Output of a DFT surrogate for materials that may not exist:

We ran ML-r²SCAN on glassy SiO2-TeO2-HfO2-Ta2O5 (molar ratio 37.8:31.4:22.7:8.1) (remark: a learned potential made the glass) and found that its static dielectric constant is 11.1.
When a dilute Sn solute in In [Fm-3m] is calculated with ML-r²SCAN, the solution energy relative to the elemental solute is 0.40 eV.
We ran ML-r²SCAN on a learned potential's paths on O migration by the vacancy mechanism in SmGaO3 [Pnma] (charge: -2, path: the easiest) and found that its migration energy ΔE_m is 0.51 eV.
When the Y3Al24Ga2Ge6Os12(11-20) surface [P3m1, No. 156] is calculated with ML-RPBE, the ΔE_O (RPBE) is -1.34 eV.